Machine-learning estimates, not calculations

Nb2GaC (0001) on KLaO2 (0001) by surrogate r2SCAN+rVV10 (remark: this method failed a lab check: work of separation) → work of separation 0.41 J/m²
ZrIr3 (111) on V2AlC (0001) by surrogate r2SCAN+rVV10 → work of separation 6.35 J/m²
Ba4As2O (110) on Li2CN2 (100) by surrogate r2SCAN+rVV10 → work of separation 0.21 J/m²
Pt3Si (10-1) on ZrMo2 (110) by surrogate r2SCAN+rVV10 → work of separation 5.61 J/m²
In (110) on ThGe (100) by surrogate r2SCAN+rVV10 → work of separation 1.35 J/m²
rhombohedral Al2O3 (11-23) on Ca3BN3 (110) by surrogate r2SCAN+rVV10 → work of separation 1.92 J/m²
Ima2 Ba2In2O5(100) on I4/mmm Ca4As2O(101) by surrogate r2SCAN+rVV10 → work of separation 2 J/m²
LaCu2 (10-11) on Y4C5 (010) by surrogate r2SCAN+rVV10 → work of separation 2.23 J/m²
ZnSb2O6 (101) on FeBO3 (10-11) by surrogate r2SCAN+rVV10 → work of separation 1.62 J/m²
HfO2 (011) (Pbca) on CdP2 (110) by surrogate r2SCAN+rVV10 → work of separation 1.19 J/m²
Cd (0001)/Sr-terminated SrVO3 (001) by surrogate r2SCAN+rVV10 (remark: this method has passed no lab check, and failed one on pairs that react) → work of separation 0.69 J/m²
AgBr (111) on AlNbO4 (001) by surrogate r2SCAN+rVV10 → work of separation 0.34 J/m²
Ta2C (01-11) on LaMg2 (111) by surrogate r2SCAN+rVV10 → work of separation 2.72 J/m²
Gd2BiO2 (001) on Ru4Si3 (001) by surrogate r2SCAN+rVV10 → work of separation 2.94 J/m²
LaMg2 (100) on FeAl3Si2 (001) by surrogate r2SCAN+rVV10 → work of separation 3.04 J/m²
Li (110) on V5Si3 (100) by surrogate r2SCAN+rVV10 → work of separation 2.21 J/m²
Ti8C5 (0001) on Ta2C (0001) by surrogate r2SCAN+rVV10 → work of separation 6.23 J/m²
Ti3O (10-10) on Ta2N (0001) by surrogate r2SCAN+rVV10 → work of separation 4.47 J/m²
RbDyO2 (10-14) on Rb2S (110) by surrogate r2SCAN+rVV10 → work of separation 0.49 J/m²
trigonal Si3N4 (10-10) on BaSiN2 (010) by surrogate r2SCAN+rVV10 → work of separation 2.3 J/m²
Ba (110)/KBr (001) by surrogate r2SCAN+rVV10 (remark: this method failed a lab check: a work of adhesion's change between two substrates) → work of separation 0.24 J/m²
NbB (001) on Sn (101) by surrogate r2SCAN+rVV10 → work of separation 2.65 J/m²
Fmmm Cs2P3(001) on P2/c MgWO4(010) by surrogate r2SCAN+rVV10 → work of separation 0.25 J/m²
BeS (110) on AgYTe2 (001) by surrogate r2SCAN+rVV10 → work of separation 0.32 J/m²
Pb (001)/Mo-terminated MoB2 (0001) by surrogate r2SCAN+rVV10 (remark: this method has passed no lab check, and failed one on pairs that react) → work of separation 2.36 J/m²
V3Sn (100) on TaB2 (0001) by surrogate r2SCAN+rVV10 → work of separation 4.37 J/m²
AgI (100) on Rb2HgO2 (001) by surrogate r2SCAN+rVV10 → work of separation 0.27 J/m²
Cmc21 Sr2Nb2O7(010) on Fd-3m ZnAl2O4(100) by surrogate r2SCAN+rVV10 → work of separation 1.21 J/m²
NbSi2 (10-10) on Ti3AlN (110) by surrogate r2SCAN+rVV10 → work of separation 4.36 J/m²
R3m NiS(10-11) on I41/amd Mo2N(001) by surrogate r2SCAN+rVV10 → work of separation 2.34 J/m²
V2AlC (10-10) on WB (112) by surrogate r2SCAN+rVV10 → work of separation 2.57 J/m²
Pnma GeSe(100) on P4mm BaTiO3(110) by surrogate r2SCAN+rVV10 → work of separation 0.48 J/m²